Rough figures, taken from calculations and perturbed at random.

The value we adopt for the approximate DFT-r2SCAN unrelaxed work of separation of Cd3Os on top of amorphous SiO2 (remark: a learned potential made the glass) is about 0.28 J/m2.
The approximate r2SCAN+rVV10 with HSE06 band edges E_v(BaTiO3) - E_v(Mg2Ge) for a R3m BaTiO3(11-20)/Fm-3m Mg2Ge(111) junction is about -4.16 eV.
With exchange and correlation described by approximate DFT-HSE06, the complex binding energy for neutral pair from neutral constituents (isolated defects minus complex) for the tantalum–calcium complex (TaZr–CaZr) in monoclinic ZrO2 (P21/c, No. 14) (remark: the host may rearrange around Ca_Zr(0)) is 3.3 eV.
Property: dopant segregation energy referenced to the bulk; system: the P_Si defect coordinated to 2 Ni and 2 Si at site 3 in plane 1 of Si/a-Ni0.50Si0.50 junction sample 2; approximate HSE06 (VASP, unrelaxed, k points: 2) value: -0.7 eV.
Here the E_v(In0.125Ga0.875As0.9375P0.0625) - E_v(In0.5625Al0.4375P) for In0.125Ga0.875As0.9375P0.0625/In0.5625Al0.4375P on GaAs(001) is given by approximate HSE06 with spin–orbit coupling as about 1.0 eV.
